All results below come from a machine-learned surrogate that estimates what the named method would give; none is a calculation or measurement. Some random noise has been added.

When the Pd–W complex (Pd<sub>Ti</sub>–W<sub>i</sub>) in rutile titania is treated with ML-HSE06 hybrid DFT, the binding energy (positive if they attract) (between neutral defects) is 4.4 eV.
The complex binding energy (positive if bound) for neutral defects obtained with ML-HSE06 hybrid DFT for Cr incorporated on the In sublattice paired with H in an interstitial position in CuAu-I ordered In0.5Ga0.5As (P-4m2, alloy in an ordered configuration) is 0.8 eV.
For a system consisting of an extra Cr atom between lattice sites bound to a complex of one vacancy and one As on adjoining lattice sites in diamond-cubic Ge (Fd-3m) (remark: all defects neutral), the ML-HSE06 hybrid DFT binding energy of the added interstitial is 3.3 eV.
Turning to AlF$_{3}$(10-10) coated with Rh(001), with 1.0e15 F atoms per square centimetre at the boundary (remark: this method failed a lab check: a work of adhesion's change between two substrates), the ML-r²SCAN+rVV10 relaxed separation energy per unit area amounts to 0.28 J m-2.
